amorphous Mg44Al34Si22 oxide | an ML model of a learned potential | density 2.76 g/cm³
Cs₂LiIrCl₆ (P-3m1) | ML-r²SCAN+rVV10 | average electron effective mass 1.80 m_0
C₁₇H₁₈O₃Te (P-1) | ML-r²SCAN+rVV10 | average electron effective mass 5.5 m_0
Si₁₃Sb₃₄Te₁₉Se₃₄ glass (at.%) | ML-r²SCAN+D3 (remark: a learned potential made the glass) | estimated electronic gap not counting tail states 1.38 eV
junction between GaAs₀.₁₂₅P₀.₈₇₅ and InAs, coherently strained to (001)-oriented Al₀.₉₃₇₅Ga₀.₀₆₂₅As | ML-HSE06+SOC (remark: this method failed a lab check) | band offset CBM(InAs) − CBM(GaAs₀.₁₂₅P₀.₈₇₅) -0.69 eV
ZnFe₂S₄(001) surface (I-42m), from the bulk band edges | ML-HSE06 | IP 7.27 eV
Zr2Rh2Ga (Immm) | ML-r²SCAN | plasma frequency 4.26 eV
Hf₃S (P4₂/n) | ML-r²SCAN+D4 | elastic shear modulus 68 GPa
CsLuO₂ (R-3m) | ML-r²SCAN | average electron effective mass 0.50 m_0
junction between Sr₀.₅Pb₀.₅TiO₃ and LaAl₀.₂₅Sc₀.₇₅O₃, coherently strained to (001)-oriented GdScO₃ | an ML model of a dielectric-dependent hybrid+SOC (remark: this method failed a lab check) | band offset CBM(LaAl₀.₂₅Sc₀.₇₅O₃) − CBM(Sr₀.₅Pb₀.₅TiO₃) 2.71 eV
Be2SnGeAs4 (I-4), S on As's site, in the growth that favours it most | ML-r²SCAN with HSE06 band edges (remark: further charges may be stable) | formation energy ΔEf with the Fermi level at the center of the bandgap 1.66 eV
OCuS2 (Pnma) | ML-r²SCAN+rVV10 | elastic shear modulus 22.0 GPa